formula, symmetry, case, method, remark, result
amorphous Ge38S37Te25, -, -, ML-r²SCAN+rVV10, a learned potential made the glass, formation energy -0.12 eV/atom
HgSe/Hg0.3125Zn0.6875Se0.375Te0.625 on CdTe(110), -, -, ML-HSE06 + spin-orbit coupling, this method failed a lab check, conduction band step from HgSe to Hg0.3125Zn0.6875Se0.375Te0.625 0.91 eV
FeRu5Ga6 intermetallic, Immm, -, ML-DFT (r2SCAN), -, ħω_p (r²SCAN) 3.72 eV
(ZrO2)0.718(Bi2O3)0.282 glass, -, -, ML-r²SCAN with HSE06's shift, a learned potential made the glass; this method failed a lab check, estimated E_Tauc 3.67 eV
ZnAl2Se4 (zinc aluminum selenide), I-4, T = 300 K, ML-DFT (r2SCAN), -, lattice thermal conductivity κl in the absence of isotopic disorder 9.4 W/mK
Li4Mg3Si2N6, C2/c, (10-1) surface, ML-r²SCAN+rVV10, -, VBM depth below vacuum 3.62 eV
CsCuHfSe2S, Cmcm, -, ML-DFT (r2SCAN), without LO-TO splitting, highest Γ-point phonon frequency 301 cm⁻¹
AlGaN2(010) (Pmc21) [wurtzite (10-10)] on top of MgSiAs2(110) (I-42d), -, -, ML-r²SCAN+rVV10 with HSE06 band edges, -, valence band step from MgSiAs2 to AlGaN2 -1.66 eV
NaMg2Al8Si (sodium magnesium aluminum silicide), P63/mmc, -, ML-DFT (r2SCAN), -, modulus of rigidity 24.5 GPa
IrPtSi (iridium platinum silicide), P4/nmm, (110) face, ML-DFT (r2SCAN), -, work function φ 5.13 eV
Ru2TaO6, Cmmm, -, ML-hybrid DFT (HSE06), -, estimated band-gap energy 0.04 eV
KPb2IO6, P21/c, -, "ML-HSE06, on the structure from r²SCANh", -, optical dielectric constant ε∞ calculated with HSE06 3.99